# A fitted model's guesses for possibly hypothetical materials

When the (001) surface of MgMo2Se3S2 [Cmce] is calculated with ML-r²SCAN+D4, the ionization potential is 5.38 eV.
We ran an ML model of a calculation of effective masses (r²SCAN on HSE06's structure, without spin-orbit coupling) on rhombohedral RaSr2Nb2O8 [R-3m, #166] and found that its mean hole mass is 3.5 mₑ.
We ran ML-r2SCAN meta-GGA on Cs2GeF4 [Cmcm] and found that its hole mass is 1.24 m_e.
When amorphous Ge41Ga22S37 is calculated with ML-r²SCAN+D3 (remark: a learned potential made the glass), the formation energy is -0.28 eV/atom.